# Predictions of a model fitted to DFT

- La3BeScS7 (space group P63): ML-r2SCAN meta-GGA predicted band gap 2.1 eV
- La4GeAsSe2 (space group No. 10): ML-r2SCAN meta-GGA predicted band gap 0.0 eV
- Dy3BiAuS3 (space group P1): ML-r2SCAN meta-GGA (remark: 4f levels left out) predicted band gap 0.0 eV
- Pb4Re6O19 (space group No. 8): ML-r2SCAN meta-GGA predicted band gap 0.0 eV
- NdTb2O5 (space group No. 166): ML-r2SCAN meta-GGA (remark: 4f levels left out) predicted band gap 1.7 eV
- SrSiAs2 (space group P41212): ML-r2SCAN meta-GGA predicted band gap 1.2 eV
- La8MgAl7S24 (space group No. 221): ML-r2SCAN meta-GGA predicted band gap 0.0 eV
- ZrTiF2 (space group P-6m2): ML-r2SCAN meta-GGA predicted band gap 0.0 eV
- Mg8NiPt2 (space group No. 71): ML-r2SCAN meta-GGA predicted band gap 0.0 eV
- Sr3CaMg4O8 (space group No. 10): ML-r2SCAN meta-GGA predicted band gap 3.9 eV
- Sc3V3ZnFe5Pd6 (space group No. 69): ML-r2SCAN meta-GGA predicted band gap 0.0 eV
- TlAgBi2Te4 (space group No. 166): ML-r²SCAN+rVV10 predicted band gap 0.5 eV